Crystal, Functional, Remark, Density [g/cm³]
non-crystalline (HfO2)0.473(Bi2O3)0.183(ZrO2)0.343, ML-r²SCAN+rVV10, a learned potential made the glass, 8.08
non-crystalline (WO3)0.684(La2O3)0.25(B2O3)0.066, ML-r²SCAN+rVV10, a learned potential made the glass, 6.01
non-crystalline (Ta2O5)0.345(ZrO2)0.317(HfO2)0.303(B2O3)0.034, ML-r²SCAN+rVV10, a learned potential made the glass, 7.41
amorphous Al86La14 oxynitride with 32% N, ML-r²SCAN+rVV10, a learned potential made the glass, 3.76
a-Ni46W36P18, ML-DFT (r2SCAN), a learned potential made the glass, 12.92
non-crystalline P18Se82, ML-r²SCAN+rVV10, a learned potential made the glass, 3.93
non-crystalline Ta0.67Si0.29Y0.04O0.926N0.926, ML-r²SCAN+rVV10, a learned potential made the glass, 7.35
non-crystalline (Bi2O3)0.6(Al2O3)0.4, ML-r²SCAN+rVV10, a learned potential made the glass, 6.92
non-crystalline (Ta2O5)0.379(PbO)0.483(HfO2)0.138, ML-r²SCAN+rVV10, a learned potential made the glass, 8.13
non-crystalline Ge19P8Se73, ML-r²SCAN+rVV10, a learned potential made the glass, 4.05
non-crystalline (La2O3)0.386(Al2O3)0.368(MgO)0.246, ML-r²SCAN+rVV10, a learned potential made the glass, 4.81
non-crystalline Si41Te51Se8, ML-r²SCAN+rVV10, a learned potential made the glass, 4.08
non-crystalline In20Si38Te42, ML-r²SCAN+rVV10, a learned potential made the glass, 4.78
amorphous La77S14Sn9 oxide, ML-r²SCAN+rVV10, a learned potential made the glass, 5.92
non-crystalline Ge10As38Sb10Se42, ML-r²SCAN+rVV10, a learned potential made the glass, 4.68
amorphous Ta57Se22La21 oxide, ML-r²SCAN+rVV10, a learned potential made the glass, 6.69
amorphous Fe41Si26Ti18Ba15 oxide, ML-r²SCAN+rVV10, a learned potential made the glass, 4.11
amorphous Ge45Si6Sb10Te39, ML-r²SCAN+rVV10, a learned potential made the glass, 5.35
non-crystalline (ZnO)0.646(SnO2)0.296(Ga2O3)0.058, ML-r²SCAN+rVV10, a learned potential made the glass, 5.97
non-crystalline Ge46Te21Se15S18, ML-r²SCAN+rVV10, a learned potential made the glass, 4.67
non-crystalline (SiO2)0.743(B2O3)0.198(TiO2)0.06, ML-r²SCAN+rVV10, a learned potential made the glass, 2.14
a-Au77Co6B17, ML-DFT (r2SCAN), a learned potential made the glass, 14.11
non-crystalline Bi25Sn15Te42Se18, ML-r²SCAN+rVV10, a learned potential made the glass, 6.25
non-crystalline (SiO2)0.788(P2O5)0.124(B2O3)0.053(BaO)0.035, ML-r²SCAN+rVV10, a learned potential made the glass, 2.36
non-crystalline (SrO)0.594(Nb2O5)0.212(CaO)0.194, ML-r²SCAN+rVV10, a learned potential made the glass, 4.36
non-crystalline (TiO2)0.84(SiO2)0.16, ML-r²SCAN+rVV10, a learned potential made the glass, 3.60
non-crystalline (SiO2)0.741(ZrO2)0.201(Bi2O3)0.058, ML-r²SCAN+rVV10, a learned potential made the glass, 3.39
non-crystalline Ge39Te28Se33, ML-r²SCAN+rVV10, a learned potential made the glass, 4.90
amorphous Ti55Nb45 oxide, ML-r²SCAN+rVV10, a learned potential made the glass, 4.21
non-crystalline Si0.74Al0.19Ti0.07O0.726N0.786, ML-r²SCAN+rVV10, a learned potential made the glass, 2.93
amorphous Ni73Mg10Si9Ca8, ML-DFT (r2SCAN), a learned potential made the glass, 6.61
non-crystalline (Al2O3)0.351(HfO2)0.554(ZrO2)0.095, ML-r²SCAN+rVV10, a learned potential made the glass, 6.41